Properties predicted by machine learning for known or invented materials (not first-principles results).

Task: estimate the ML-r²SCAN result for tetragonal Mn₂ScHf₃N₆ (P4/mnc).
Answer: bulk modulus K 221 GPa

Q: What does ML-r2SCAN+rVV10 with HSE06 band edges give for LaRh₂(100) on top of IGZO(112̄0) (remark: this method failed a lab check)?
A: The n-type SBH is 0.03 eV.

Task: estimate the ML-r2SCAN+rVV10 result for amorphous 39.9Ta₂O₅–36.4GeO₂–23.8CaO (mol%) (remark: a learned potential made the glass).
Answer: density 6.24 g/cm3

Task: estimate the ML-r2SCAN+rVV10 result for the hafnium(0001)/palladium diselenide monolayer contact.
Answer: unrelaxed work of separation W_sep 5.46 J m-2

Q: What does ML-r²SCAN give for monoclinic Sc₂Pt₂SbAs (Pm)?
A: The estimated bandgap energy is 0.29 eV.

Task: estimate the ML model of a dielectric-dependent hybrid+SOC result for the interface of lanthanum scandate with Pb₀.₅Sr₀.₅HfO₃ on Ba₀.₅Sr₀.₅ZrO₃(001) (remark: this method failed a lab check).
Answer: valence band offset ΔE_v (positive if lower in Sr₀.₅Pb₀.₅HfO₃) -0.65 eV

Task: estimate the ML-r2SCAN with HSE06 band edges result for an Oᵢ center in cubic PbSiO₄ (F4̄3m) (remark: further charges may be stable).
Answer: (+/0) thermodynamic transition level above the valence band edge 1.26 eV

Q: What does ML-r²SCAN give for hexagonal HfNbN₂ (P6₃/mmc)?
A: The enthalpy of formation is -1.49 eV/atom.